Estimated by a model fitted to DFT

ML-r²SCAN+rVV10 run on P63/mmc Ti3AlC2(0001) on Pm-3m ZrRh3(111) finished: work of separation = 4.72 J m-2
ML-r²SCAN+rVV10 run on hexagonal Mg(10-11) on a B2 TiTc(100) substrate finished: work of separation = 3.14 J m-2
ML-r²SCAN+rVV10 run on monoclinic CuAl(001) on a fcc Pd(100) substrate finished: work of separation = 5.24 J m-2
ML-r²SCAN+rVV10 run on hcp Lu(0001) on an orthorhombic CaSO4(100) substrate (remark: this method failed a lab check: work of separation) finished: work of separation = 1.14 J m-2
ML-r²SCAN+rVV10 run on Fm-3m ErSb(100) on Pm-3n Nb3Au(100) finished: work of separation = 2.24 J m-2
ML-r²SCAN+rVV10 run on Fm-3m Co2MnSi(111) on R3m NiS(02-21) finished: work of separation = 3.3 J m-2
ML-r²SCAN+rVV10 run on tetragonal VNi3(101) on a hexagonal NiSb(0001) substrate finished: work of separation = 4.49 J m-2
ML-r²SCAN+rVV10 run on P63/mmc Sr(10-10) on I4/mcm Cr5B3(101) finished: work of separation = 2.43 J m-2
ML-r²SCAN+rVV10 run on MoSi2-type TaNi2(001) on an orthorhombic KO(010) substrate (remark: this method failed a lab check: work of separation) finished: work of separation = 0.82 J m-2
ML-r²SCAN+rVV10 run on hexagonal Sc5Ge3(10-10) on a tetragonal LaOF(100) substrate (remark: this method failed a lab check: work of separation) finished: work of separation = 1.57 J m-2
ML-r²SCAN+rVV10 run on hexagonal NdGa2(0001) on a WC-type MoP(0001) substrate finished: work of separation = 3.62 J m-2
ML-r²SCAN+rVV10 run on cubic MgPd(100) on a hexagonal CdS(11-20) substrate (remark: this method failed a lab check: work of separation) finished: work of separation = 1.36 J m-2
ML-r²SCAN+rVV10 run on Fd-3m Si(100) on R-3m RbLuS2(10-11) finished: work of separation = 0.98 J m-2
ML-r²SCAN+rVV10 run on I4/mmm TiAl3(001) on I-4 ZnAl2Se4(001) (remark: this method failed a lab check: work of separation) finished: work of separation = 1.79 J m-2
ML-r²SCAN+rVV10 run on tetragonal ZnSiAs2(101) on a cubic CdS(100) substrate finished: work of separation = 0.8 J m-2
ML-r²SCAN+rVV10 run on hexagonal Mg(10-10) on a cubic Li2Se(111) substrate (remark: this method failed a lab check: work of separation) finished: work of separation = 0.35 J m-2
ML-r²SCAN+rVV10 run on tetragonal PdHg(101) on a rhombohedral Bi3Se4(0001) substrate finished: work of separation = 0.64 J m-2
ML-r²SCAN+rVV10 run on tetragonal Hf3Ge2(110) on an orthorhombic V2MoO8(010) substrate (remark: this method failed a lab check: work of separation) finished: work of separation = 3.42 J m-2
ML-r²SCAN+rVV10 run on cubic ScPt(110) on a trigonal Nd2O2S(0001) substrate (remark: this method failed a lab check: work of separation) finished: work of separation = 1.46 J m-2
ML-r²SCAN+rVV10 run on tetragonal FePt(001) on a rhombohedral NaErS2(10-14) substrate (remark: this method failed a lab check: work of separation) finished: work of separation = 2.18 J m-2
ML-r²SCAN+rVV10 run on cubic CoSi2(110) on a D03 Fe3Al(100) substrate finished: work of separation = 3.98 J m-2
ML-r²SCAN+rVV10 run on cubic NbO(110) on a bcc Na(110) substrate finished: work of separation = 0.81 J m-2
ML-r²SCAN+rVV10 run on tetragonal BaTiO3(210) on a rhombohedral RbNdS2(10-14) substrate finished: work of separation = 1.36 J m-2
ML-r²SCAN+rVV10 run on Mo(110) on top of Ta3N5(011) (pseudobrookite type) (remark: this method failed its lab check) finished: work of separation = 2.46 J m-2
ML-r²SCAN+rVV10 run on cubic HfRu(110) on a tetragonal V5Si3(110) substrate finished: work of separation = 4.42 J m-2
ML-r²SCAN+rVV10 run on CsCl-type TmTl(111) on a hexagonal TaB2(10-12) substrate finished: work of separation = 2.98 J m-2
ML-r²SCAN+rVV10 run on Immm Sr2PdO3(001) on R-3m RbNdSe2(10-14) finished: work of separation = 0.57 J m-2
ML-r²SCAN+rVV10 run on I4/mcm V5Si3(101) on P4/mmm TiAl(110) finished: work of separation = 3.58 J m-2
ML-r²SCAN+rVV10 run on tetragonal NiF2(110) on an orthorhombic FeSe2(101) substrate finished: work of separation = 0.4 J m-2
ML-r²SCAN+rVV10 run on hexagonal AlB2(0001) on an orthorhombic Ba3P4(010) substrate (remark: this method failed a lab check: work of separation) finished: work of separation = 1.21 J m-2
ML-r²SCAN+rVV10 run on Na(110) on top of HfSi2(111) (C49 type) (remark: this method has passed no lab check, and failed one on pairs that react) finished: work of separation = 1.24 J m-2
ML-r²SCAN+rVV10 run on sulvanite-type Cu3VSe4(100) on a cubic ZnS(110) substrate finished: work of separation = 0.57 J m-2